Machine-learning estimates, not calculations

{"compound": "alpha-quartz silicon dioxide", "space_group": "P3₂21", "system": "F–Zn complex (F_O–Zn_Si)", "method": "ML-predicted HSE06", "remark": "shallow levels aren't counted", "charge-state transition level (0/+1) referenced to the VBM [eV]": 0.62}
{"compound": "hexagonal lanthanum(III) oxide", "system": "B–Si complex (B_La–Si_O)", "method": "surrogate HSE06", "remark": "shallow levels aren't counted", "charge-state transition level (−4/−2) referenced to the VBM [eV]": 4.96}
{"compound": "α-Al2O3", "space_group": "R-3c", "system": "Sc on Al's site next to interstitial H", "method": "ML-HSE06", "remark": "shallow levels aren't counted", "charge-state transition level (−1/+1) referenced to the VBM [eV]": 5.21}
{"compound": "zircon (ZrSiO₄)", "system": "Mn–N complex (Mn_Si–N_O)", "method": "surrogate HSE06", "remark": "shallow levels aren't counted", "charge-state transition level (+4/+5) referenced to the VBM [eV]": 0.31}